Al0.25Ga0.75As0.6875P0.3125/Al0.125Ga0.875As0.75Sb0.25 on GaAs(001); ML-HSE06+SOC (remark: this method failed a lab check); CBO (second layer relative to the first layer): -0.16 eV
AlSb/Cd0.25Mg0.75Se0.625Te0.375 on GaSb(001); ML-HSE06+SOC (remark: this method failed a lab check); CBO (second layer relative to the first layer): -0.49 eV
GaPSb (Sb content 56.25%)/AlInSb (Al content 50%) heterojunction, pseudomorphic on GaSb(001); ML-HSE06+SOC (remark: this method failed a lab check); CBO (second layer relative to the first layer): 0.62 eV
In0.125Al0.875As0.3125Sb0.6875/InAlAs (In content 62.5%) heterojunction, pseudomorphic on GaAs(001); ML-HSE06+SOC (remark: this method failed a lab check); CBO (second layer relative to the first layer): -0.09 eV
AlP/Cd0.125Mg0.875S on AlAs0.4375P0.5625(001); ML-HSE06+SOC (remark: this method failed a lab check); CBO (second layer relative to the first layer): 0.41 eV
AlGaN (Al content 6.25%)/In0.125Al0.75Ga0.125N heterojunction, pseudomorphic on GaN(0001); ML-HSE06+SOC (remark: this method failed a lab check); CBO (second layer relative to the first layer): 0.41 eV
ZnSTe (Te content 50%)/Zn0.6875Cd0.3125S0.375Se0.625 heterojunction, pseudomorphic on ZnSe(001); ML-HSE06+SOC (remark: this method failed a lab check); CBO (second layer relative to the first layer): -0.69 eV
In0.625Al0.0625Ga0.3125As0.625P0.375/HgCdS (Hg content 31.25%) heterojunction, pseudomorphic on InP(001); ML-HSE06+SOC (remark: this method failed a lab check); CBO (second layer relative to the first layer): -0.38 eV
AlSb/In0.6875Al0.3125As0.875Sb0.125 heterojunction, pseudomorphic on Al0.125Ga0.875Sb(001); ML-HSE06+SOC (remark: this method failed a lab check); CBO (second layer relative to the first layer): -1.04 eV
HgMgS (Hg content 56.25%)/InAs heterojunction, pseudomorphic on GaAs(110); ML-HSE06+SOC (remark: this method failed a lab check); CBO (second layer relative to the first layer): 0.07 eV
In0.6875Al0.3125As0.6875Sb0.3125/GaSb heterojunction, pseudomorphic on InP(001); ML-HSE06+SOC (remark: this method failed a lab check); CBO (second layer relative to the first layer): 0.52 eV
In0.3125Ga0.6875As0.4375P0.5625/AlGaAs (Al content 93.75%) heterojunction, pseudomorphic on GaAs(001); ML-HSE06+SOC (remark: this method failed a lab check); CBO (second layer relative to the first layer): 0.12 eV
Al0.875Ga0.125P0.1875Sb0.8125/InPSb (Sb content 50%) heterojunction, pseudomorphic on ZnTe(110); ML-HSE06+SOC (remark: this method failed a lab check); CBO (second layer relative to the first layer): -0.70 eV
In0.1875Al0.0625Ga0.75As/InP heterojunction, pseudomorphic on GaAs0.1875Sb0.8125(110); ML-HSE06+SOC (remark: this method failed a lab check); CBO (second layer relative to the first layer): 0.33 eV
CdS/GaP heterojunction, pseudomorphic on InP(110); ML-HSE06+SOC (remark: this method failed a lab check); CBO (second layer relative to the first layer): 0.22 eV
GaAsSb (Sb content 25%)/AlAs heterojunction, pseudomorphic on In0.375Al0.625As(001); ML-HSE06+SOC (remark: this method failed a lab check); CBO (second layer relative to the first layer): 0.23 eV
In0.125Al0.6875Ga0.1875N/GaN heterojunction, pseudomorphic on GaN(10−10); ML-HSE06+SOC (remark: this method failed a lab check); CBO (second layer relative to the first layer): -0.32 eV
InGaN (In content 12.5%)/InAlN (In content 25%) heterojunction, pseudomorphic on ZnO(10−10); ML-HSE06+SOC (remark: this method failed a lab check); CBO (second layer relative to the first layer): 0.39 eV
In0.1875Al0.125Ga0.6875As/Al0.0625Ga0.9375As0.5P0.5 heterojunction, pseudomorphic on GaAs(001); ML-HSE06+SOC (remark: this method failed a lab check); CBO (second layer relative to the first layer): 0.33 eV
AlAs/AlAsP (P content 6.25%) heterojunction, pseudomorphic on In0.3125Ga0.6875As(001); ML-HSE06+SOC (remark: this method failed a lab check); CBO (second layer relative to the first layer): -0.03 eV
In0.375Ga0.625As0.4375P0.5625/In0.75Al0.125Ga0.125P heterojunction, pseudomorphic on GaP(001); ML-HSE06+SOC (remark: this method failed a lab check); CBO (second layer relative to the first layer): -0.10 eV
InGaAs (In content 56.25%)/Hg0.6875Zn0.3125S0.75Se0.25 heterojunction, pseudomorphic on InP(001); ML-HSE06+SOC (remark: this method failed a lab check); CBO (second layer relative to the first layer): -0.40 eV
InGaAs (In content 18.75%)/HgZnS (Hg content 31.25%) heterojunction, pseudomorphic on Ge(110); ML-HSE06+SOC (remark: this method failed a lab check); CBO (second layer relative to the first layer): -0.35 eV
AlN/In0.125Al0.625Ga0.25N heterojunction, pseudomorphic on In0.25Ga0.75N(10−10); ML-HSE06+SOC (remark: this method failed a lab check); CBO (second layer relative to the first layer): -0.84 eV
In0.125Al0.625Ga0.25As/In0.5625Ga0.4375As0.625P0.375 heterojunction, pseudomorphic on GaAs(001); ML-HSE06+SOC (remark: this method failed a lab check); CBO (second layer relative to the first layer): -0.52 eV
AlGaSb (Al content 18.75%)/In0.1875Al0.8125As0.9375Sb0.0625 heterojunction, pseudomorphic on In0.875Ga0.125As(001); ML-HSE06+SOC (remark: this method failed a lab check); CBO (second layer relative to the first layer): -0.19 eV
In0.125Ga0.875As0.125Sb0.875/AlAsP (P content 81.25%) heterojunction, pseudomorphic on GaAs(110); ML-HSE06+SOC (remark: this method failed a lab check); CBO (second layer relative to the first layer): 0.07 eV
Al0.6875Ga0.3125As0.5625Sb0.4375/GaAs on InP(001); ML-HSE06+SOC (remark: this method failed a lab check); CBO (second layer relative to the first layer): -0.74 eV
GaAsP (P content 31.25%)/GaAsSb (Sb content 50%) heterojunction, pseudomorphic on In0.25Ga0.75As(110); ML-HSE06+SOC (remark: this method failed a lab check); CBO (second layer relative to the first layer): 0.26 eV
InGaP (In content 43.75%)/InGaAs (In content 31.25%) heterojunction, pseudomorphic on InAs(001); ML-HSE06+SOC (remark: this method failed a lab check); CBO (second layer relative to the first layer): -0.41 eV
HgCdTe (Hg content 43.75%)/HgCdTe (Hg content 68.75%) heterojunction, pseudomorphic on CdTe(001); ML-HSE06+SOC (remark: this method failed a lab check); CBO (second layer relative to the first layer): -0.30 eV
In0.3125Ga0.6875As0.75Sb0.25/AlGaAs (Al content 81.25%) heterojunction, pseudomorphic on In0.25Al0.75As0.75Sb0.25(001); ML-HSE06+SOC (remark: this method failed a lab check); CBO (second layer relative to the first layer): 0.53 eV